* Zr-In-Ag-Ru compound Zr6In5Ag4Ru [P-4m2]: ML-DFT (r2SCAN) reflectance at a wavelength of 650 nm 54 %
* barium tin gold nitride Ba2SnAuN [P4/mmm]: ML-r2SCAN+rVV10 reflectance at a wavelength of 650 nm 47 %
* Y-Ni-Sn compound YNi2Sn [P21/m]: ML-DFT (r2SCAN) reflectance at a wavelength of 650 nm 56 %
* Sc-W-Cu compound Sc2WCu3 [Cmmm]: ML-DFT (r2SCAN) reflectance at a wavelength of 650 nm 52 %
* holmium telluride Ho3Te2 [Pnma]: ML-DFT (r2SCAN) reflectance at a wavelength of 650 nm 47 %
* Nb-Co-Au compound NbCo2Au [P4/mmm]: ML-DFT (r2SCAN) reflectance at a wavelength of 650 nm 64 %
* Ti2Bi6PtRh6 [C2/m]: ML-DFT (r2SCAN) reflectance at a wavelength of 650 nm 57 %
* Cu3MnSi2 [P4mm]: ML-DFT (r2SCAN) reflectance at a wavelength of 650 nm 58 %
* Mn-Co-Ga compound MnCo2Ga3 [P-3]: ML-DFT (r2SCAN) reflectance at a wavelength of 650 nm 52 %
* lithium silver platinum selenide LiAg2Pt6Se12 [Pm-3]: ML-r2SCAN+rVV10 reflectance at a wavelength of 650 nm 43 %
* In3P2S [C2/m]: ML-DFT (r2SCAN) reflectance at a wavelength of 650 nm 23 %
* La5Ni6Au11 [Cmmm]: ML-DFT (r2SCAN) reflectance at a wavelength of 650 nm 57 %
* YAuBi2 [I4/mmm]: ML-r2SCAN+rVV10 reflectance at a wavelength of 650 nm 64 %
* La-Ru-Sn compound La2Ru2Sn [C2/c]: ML-DFT (r2SCAN) reflectance at a wavelength of 650 nm 56 %
* Tm-Co-Ag-Rh compound Tm3Co6Ag4Rh2 [Cmcm]: ML-DFT (r2SCAN) reflectance at a wavelength of 650 nm 60 %
* Ge3C3Sb2 [P3m1]: ML-DFT (r2SCAN) reflectance at a wavelength of 650 nm 37 %
* Zr-Ti-Au compound Zr7Ti49Au8 [I4mm]: ML-DFT (r2SCAN) reflectance at a wavelength of 650 nm 61 %
* Ca-Y-Cu-Ga compound CaYCuGa [F-43m]: ML-DFT (r2SCAN) reflectance at a wavelength of 650 nm 42 %
* Sr-Cu-Al compound SrCu4Al8 [I4/mmm]: ML-DFT (r2SCAN) reflectance at a wavelength of 650 nm 65 %
* BaSrLa2Ga8Sb4 [R-3m]: ML-DFT (r2SCAN) reflectance at a wavelength of 650 nm 56 %
* Er3Ru2Ge2Si [Cmcm]: ML-DFT (r2SCAN) reflectance at a wavelength of 650 nm 47 %
* Yb-Pd-Ga compound Yb2Pd3Ga9 [C2/c]: ML-DFT (r2SCAN) reflectance at a wavelength of 650 nm 61 %
* nickel tantalum telluride NiTaTe [P-1]: ML-r2SCAN+rVV10 reflectance at a wavelength of 650 nm 44 %
* La-Pd-In compound LaPd3In2 [Imma]: ML-DFT (r2SCAN) reflectance at a wavelength of 650 nm 56 %
* Mg-Cu-Ga compound Mg2CuGa4 [P4/mmm]: ML-DFT (r2SCAN) reflectance at a wavelength of 650 nm 76 %
* Sb7InSn2 [I4/mmm]: ML-DFT (r2SCAN) reflectance at a wavelength of 650 nm 79 %
* Ta-Au-Al compound Ta5Au4Al [P4/mmm]: ML-DFT (r2SCAN) reflectance at a wavelength of 650 nm 58 %
* Sn-Ru-Ag compound SnRuAg [I4mm]: ML-DFT (r2SCAN) reflectance at a wavelength of 650 nm 49 %
* Ru-Pt compound RuPt4 [I4/m]: ML-DFT (r2SCAN) reflectance at a wavelength of 650 nm 80 %
* Mg-Pd-Ga compound Mg6Pd2Ga [Immm]: ML-DFT (r2SCAN) reflectance at a wavelength of 650 nm 79 %
* Sc-Hf-Ru compound ScHf4Ru5 [P4/mmm]: ML-DFT (r2SCAN) reflectance at a wavelength of 650 nm 52 %
* Mg-Cu-Co compound Mg3CuCo3 [C2/m]: ML-DFT (r2SCAN) reflectance at a wavelength of 650 nm 59 %